Compound; Space group; System; Theory; Remark; Result
Al35.3Sc8.8O35.2N20.7 glass; -; -; ML-r²SCAN+rVV10; a learned potential made the glass; formation energy per atom (E_form) -2.6 eV per atom
Pt3Cu5Zn8K3S19; #65; -; ML-r2SCAN; -; plasma energy 1.4 eV
RhSnF6; P-1; (11-2) surface; ML-r2SCAN; -; specific surface energy 0.5 J/m^2
CsRb2Sr3Sb3Au3; P2/c; -; ML-r²SCAN+rVV10; -; G-modulus 12 GPa
amorphous Ge16Sb5S79; -; -; ML-r²SCAN+D3; a learned potential made the glass; predicted band gap excluding tail states 2.2 eV
La(001) on a ZrO2-terminated cubic perovskite-structured BaZrO3(001) substrate; -; -; ML-r²SCAN+rVV10; this method failed a lab check; W_sep 1.6 J/m^2
β-In0.5Al1.5O3/β-Ga0.5Al1.5O3 heterostructure (substrate: β-AlIn0.5Ga0.5O3(010)); -; -; an ML model of a dielectric-dependent hybrid + spin-orbit coupling; this method failed a lab check; E_v(β-Al1.5In0.5O3) - E_v(β-Al1.5Ga0.5O3) -0.1 eV
GaHgF4; #63; -; ML-HSE06; -; ε_∞ 2.8
AlP0.375As0.625/Ge heterostructure (substrate: Si(001)); -; -; ML-HSE06 + spin-orbit coupling; this method failed a lab check; E_v(AlAs0.625P0.375) - E_v(Ge) -1.4 eV
orthorhombic YGe(111)/orthorhombic CsS(101) interface, coincidence cell 2; -; -; ML-r²SCAN+rVV10; this method failed a lab check; W_sep 0.7 J/m^2
Ba3Cr2Co4GeSe6O24; R3; (11-20) surface, from the bulk band edges; ML-r²SCAN+U; -; ionization potential 5.8 eV
Fe6MoSb4; #139; -; ML-r2SCAN; -; plasma energy 2.5 eV
amorphous P oxynitride with 50% N; -; -; ML-r²SCAN with HSE06's shift; "a learned potential made the glass; this method failed a lab check"; predicted Tauc bandgap E_g 5.4 eV
NaTaF6; R-3; interstitial Na; ML-r²SCAN with HSE06 band edges; further charges may be stable; (0/+1) level relative to the valence band maximum 7.3 eV
AcCe2Na3S6; #12; point defect V_{Ac}, in the growth that favours it most; ML-r²SCAN+rVV10 with HSE06 band edges; further charges may be stable; midgap formation energy 1.1 eV
La2InTe4; Cmcm; -; ML-r²SCAN+rVV10; -; K_0 39 GPa
Ag4Cu7Mn5; #6; (11-1) facet; ML-r2SCAN; -; specific surface energy 1.4 J/m^2
Cu2MnClF5; #10; -; ML-r²SCAN+U+rVV10; -; ΔH_f -2.0 eV per atom
PtTeO3; #11; -; ML-r2SCAN; -; G-modulus 21 GPa
Fm-3m NdN(100) on R-3m CdCN2(01-12); -; -; ML-r²SCAN+rVV10; this method failed a lab check; W_sep 0.8 J/m^2
YPt2/Si(111) metal-semiconductor junction, with segregated As; -; -; ML-r²SCAN with HSE06 band edges; this method failed a lab check; E_c − E_F at the interface 0.5 eV
Mn2WV; #123; vacancy-mediated W self-diffusion, path: the easiest; ML-r²SCAN on a learned potential's paths; -; activation barrier for hopping 2.0 eV
crystalline Mo3ScN4 on amorphous HfO2; -; -; ML-r2SCAN; "a learned potential made the glass; this method failed a lab check"; EWF 3.8 eV
Rb2KGaSb2; Ibam; Ga and Rb on each other's sites, charge: 0; ML-r²SCAN+rVV10; -; close anti-site pair energy 2.5 eV